strontium iridium arsenide SrIrAs (P213), (201) slab
functional: ML-DFT (r2SCAN)
vacuum work function: 3.51 eV

Bi (0001)/CaTiO3 (100)
functional: ML-r²SCAN+rVV10 with HSE06 band edges
ΦBn: 0.49 eV

P63/mmc MoS2 (0001)/Pm-3m ZrRu (110) junction
functional: ML-r²SCAN+rVV10
remark: this method failed a lab check
work of interfacial separation: 1.70 J m⁻²

amorphous SiO2/HfO2 with a mixed-oxide dipole layer (50% Al, 50% Ho)
functional: ML-DFT (r2SCAN)
remark: a learned potential made the glass; this method failed a lab check; the HfO2 is largely crystalline
ΔVth: -0.152 V

Ti2Sn6B2O5 (P21)
functional: ML-DFT (r2SCAN)
formation enthalpy: -1.59 eV/atom

ZrZnCuAu intermetallic (I41/a), (231) slab
functional: ML-DFT (r2SCAN)
vacuum work function: 4.22 eV

Pb4Te3S (R-3m)
functional: ML-hybrid DFT (HSE06)
estimated band-gap energy: 0.78 eV

Ti3ON (R3c), neutral N vacancy, N-rich
functional: ML-DFT (r2SCAN)
ΔEf: 3.61 eV

orthorhombic CaSiN2, Rh-for-Ca substitution
functional: ML-hybrid DFT (HSE06)
remark: further charges may be stable
acceptor level (0/-) above Ev: 2.10 eV

ScZrTiHf6 intermetallic (Pbam)
functional: ML-DFT (r2SCAN)
estimated band-gap energy: 0.00 eV

Sc2ZrCu9 intermetallic (R-3m), (01-12) slab
functional: an ML model of the study of adsorption in HSE06 (starting from r²SCAN's structures)
CO adsorption energy (HSE06): -2.09 eV

Sc5AlNi21Ir9 intermetallic (Immm)
functional: ML-DFT (r2SCAN)
formation enthalpy: -0.33 eV/atom